Learned estimates of DFT results for possibly hypothetical materials (not first-principles results)

Calculations on amorphous 34.8Ta$_2$O$_5$·51.9SiO$_2$·13.3La$_2$O$_3$ with ML-r²SCAN (remark: a learned potential made the glass) yield a predicted band gap (tail states included) of 3.92 eV.
With ML-HSE, we obtain for amorphous Sb48La34Ti18 oxynitride with 24% N (remark: a learned potential made the glass) a predicted band gap (tail states included) of 3.23 eV.
With ML-r²SCAN, we obtain for amorphous 75.8SiO$_2$·13.7La$_2$O$_3$·10.6Ta$_2$O$_5$ (remark: a learned potential made the glass) a predicted band gap (tail states included) of 4.18 eV.
Calculations on amorphous Ge$_{14}$As$_{18}$Se$_{22}$S$_{46}$ with ML-HSE (remark: a learned potential made the glass) yield a predicted electronic gap not counting tail states of 2.74 eV.